Estimated by a model fitted to DFT

| formula | space group | system | functional | remark | result |
|---|---|---|---|---|---|
| gallium antimonide | F-43m, #216 | diffusion of Ga-site Hf via Ga vacancies, zinc-blende, neutral | ML-r2SCAN | - | migration barrier 1.95 eV |
| wurtzite BeO | P63mc | Ga on O's site next to La on Be's site | surrogate HSE06 | shallow levels aren't counted | ε(2+/+) − E_v 2.98 eV |
| monoclinic hafnium dioxide | P2_1/c, #14 | Be_{i}-Sn_{Hf} pair | estimated HSE06 | - | E_b (Sn_{Hf}[0] + Be_{i}[2+] -> (Sn_{Hf}-Be_{i})[2+], > 0 is attractive) 0.22 eV |
| 4H-silicon carbide | - | F_{C}-Cl_{C} pair | surrogate HSE06 | - | E_b (E_F at the VBM, > 0 is attractive) -2.36 eV |
| hafnium orthosilicate | I4_1/amd, #141 | Zr_{Si}-Lu_{Si} pair | estimated HSE06 | - | E_b (Lu_{Si}[+] + Zr_{Si}[0] -> (Lu_{Si}-Zr_{Si})[+], > 0 is attractive) 0.29 eV |
| 3C-gallium(III) phosphide | - | Zr_{Ga}-Cl_{P} pair | ML-estimated HSE06 | - | E_b (Cl_{P}[0] + Zr_{Ga}[-] -> (Cl_{P}-Zr_{Ga})[-], > 0 is attractive) 0.94 eV |
| diamond-cubic germanium | Fd-3m, #227 | Mn_{i}-S_{Ge} pair | surrogate HSE06 | - | E_b (E_F at the VBM, > 0 is attractive) 0.43 eV |
| rhombohedral perovskite lanthanum aluminum oxide | - | Sr_{Al}-Si_{Al} pair | ML-predicted HSE06 | - | E_b (Si_{Al}[+] + Sr_{Al}[-] -> (Si_{Al}-Sr_{Al})[0], > 0 is attractive) 0.33 eV |
| hexagonal La2O3 | P-3m1 | Se on O's site next to interstitial Li | estimated HSE06 | shallow levels aren't counted | ε(5+/3+) − E_v 0.87 eV |
| zinc-blende aluminum arsenide | F-43m, #216 | N_{As}-F_{As} pair | ML-estimated HSE06 | - | E_b (E_F at the CBM, > 0 is attractive) 0.43 eV |
| germanium oxide | P4_2/mnm, #136 | C hopping between interstitial positions, rutile, -2 charge state | ML-r2SCAN | - | migration barrier 1.6 eV |
| zirconium orthosilicate | I4_1/amd, #141 | C hopping between interstitial positions, zircon-type, -2 charge state | estimated r2SCAN | - | migration barrier 1.26 eV |